Estimates for ideal, clean interfaces

Task: estimate the ML-estimated r2SCAN+rVV10 result for the V$_{3}$B$_{4}$(001) (Immm)/NiMnSb(111) (F$\bar{4}$3m) interface.
Answer: ideal work of separation 3.9 J m-2

Q: What does ML-estimated r2SCAN+rVV10 give for the cobalt monosilicide (110) (P2$_{1}$3)/FeNi(101) (P4/mmm) interface?
A: The ideal work of separation is 3.7 J m-2.

Q: What does ML-estimated r2SCAN+rVV10 give for the silicon ditelluride (01$\bar{1}$1) (P$\bar{3}$m1)/KLaO$_{2}$(10$\bar{1}$4) (R$\bar{3}$m) interface (remark: this method failed a lab check: work of separation)?
A: The ideal work of separation is 0.4 J m-2.

Task: estimate the ML-estimated r2SCAN+rVV10 result for the VIr$_{3}$(100) (Pm$\bar{3}$m)/strontium cyanamide (01$\bar{1}$2) (R$\bar{3}$m) interface (remark: this method failed a lab check: work of separation).
Answer: ideal work of separation 1.4 J m-2